Estimates from a network trained on simulations for materials that may not exist (not calculations)

| compound | symmetry | case | theory | result |
|---|---|---|---|---|
| trigonal BaPt$_{2}$O$_{6}$ | P$\bar{3}$1m, No. 162 | - | ML-r2SCAN | formation enthalpy -1.15 eV atom⁻¹ |
| La4AuIn12 | Im-3m | (100) surface | ML-r2SCAN | specific surface energy 0.83 J m-2 |